According to ML-RPBE, the (010) surface plane of AlSr6Si2 (Immm, No. 71) has a DFT (RPBE) adsorption energy for H* of -0.62 eV.

At the ML-r2SCAN level, Li6TeO6 (R-3, No. 148) (300 K) shows a κL (isotopically pure) of 4.0 W m⁻¹ K⁻¹.

At the ML-r2SCAN+rVV10 level, ZrICl3 (C2/m, No. 12) shows a formation enthalpy of -1.87 eV per atom.

At the ML-r2SCAN+rVV10 with HSE06 band edges level, a film of monoclinic TaSb2(20-1) on rhombohedral RbSmS2(10-14) (remark: this method failed a lab check; 4f levels left out) shows an n-type SBH of 1.57 eV.

According to ML-r2SCAN, a-Fe81Ni10Hf9 (remark: a learned potential made the glass; the modulus is about 15% above a fully relaxed glass's) has a Young modulus of 139 GPa.

According to ML-r2SCAN, K3ScV2O8 (P-3m1) (remark: without LO-TO splitting) has an ω_max(Γ) of 975 1/cm.

At the ML-r2SCAN with HSE06's shift level, amorphous Ge51Sb8La8S33 (remark: a learned potential made the glass; this method failed a lab check) shows an estimated optical band gap Eg from the Tauc plot of 0.69 eV.

According to ML-r2SCAN, the (111) surface plane of TaZr5C6 (C2/m, No. 12) has a meta-GGA (r2SCAN) adsorption energy for *N of -0.96 eV.